ML estimates (not first-principles results).

At the ML-r2SCAN level, a (11-28) slab of Ta2SiC in #194 shows a r²SCAN adsorption energy of H of -0.9 eV.
According to ML-r2SCAN, Ba2Sc2In4O11 in #15 has a high-frequency dielectric constant of 4.1.
According to ML-TASK, Ca2MgS3 in P-3m1 has a predicted electronic band gap of 4.0 eV.
According to ML-r2SCAN+rVV10, C13H16N2S in #216 has a B_0 of 13 GPa.
At the ML model of a learned potential level, a-Ga4Sb4Si11Te81 shows a ρ of 5.3 g cm⁻³.
At the ML-r2SCAN+rVV10 with HSE06 band edges level, Ta (110) in contact with sinoite-type Si2N2O (110) shows a barrier height Φ_Bn of 3.6 eV.
At the ML-HSE06 level, GaSc3Bi4Rb8O24 in #221 shows a predicted electronic band gap of 0.9 eV.
At the ML-r2SCAN level, PdNiCuHf in #107 shows an elastic shear modulus of 64 GPa.